{"compound": "Al₄Sb₂SnTe", "space_group": "I4̄2m", "system": "at 300 K", "method": "ML-r²SCAN+rVV10", "isotopically pure κph [W/m-K]": 29.6}
{"compound": "CuLaO₆OsSr", "space_group": "P1", "method": "ML-r2SCAN meta-GGA", "clamped-ion dielectric permittivity ε(∞)": 6.63}